Properties predicted by machine learning for known or invented materials (not simulated directly).

interface between Ga₃W and a-SiO₂ / ML-r²SCAN (remark: a learned potential made the glass; this method failed a lab check) / effective work function of the metal on the dielectric: 4.27 eV
Pd5Ge3 (space group Cmcm), (101) surface / ML-r²SCAN / work function φ: 4.77 eV
W(110) on V-ended VB2(0001) (aluminium diboride structure) / ML-r2SCAN+rVV10 (remark: this method failed a lab check) / work of separation: 6.18 J/m²
AgO₄SeTl (space group #82), at 300 K / ML-r²SCAN / isotopically pure lattice thermal conductivity: 0.49 W m⁻¹ K⁻¹